Estimates, from a fitted model

# ML-estimated atomic volume [Å³]; ML-estimated rigidity [GPa]; ML-estimated thermal conductivity [W/(m K)]; ML-estimated Debye θ [K]
LiLaFe2Ag2O6 = 12.9 44.1 2.0 350
PbMo0.4Re0.6O4 = 15.0 22.4 1.3 220
GeH6Ag5OF3 (P2_1/c) = 12.4 11.1 0.75 190
TiBiRu (F-43m) = 20 43.6 9 240
Na0.9K0.1ZnSb = 26 13.4 1.2 190
Ba2InGe2 = 32 21.2 1.9 200
LaAg2As2 = 22 32.0 5.2 240
CsAsPbSe4 = 32 7.7 0.47 130